Estimates, from a fitted model

For each compound: ML-estimated Debye temperature [K]; ML-estimated polycrystalline bulk modulus [GPa]
CrCoGeO6, 460 91
HoNd, 170 37.9
BaGe2(FeO4)2, 370 75
La2AlPt9, 270 179
CrAgPt2, 270 184
SnTe4Ni, 170 38.7
DySiBrO3, 360 96
Li0.95Cu0.05Se2, 240 32.5
Zr2Fe4CoTe, 340 133
Mo3B, 550 298
Sb2Er3, 220 73
RbCP5H, 220 14.5
Ho5Mn6Si10Ni4B, 450 135
Hf0.99Ni0.01, 240 110
FeNi2Se2, 250 76
BaHfSrO2, 260 71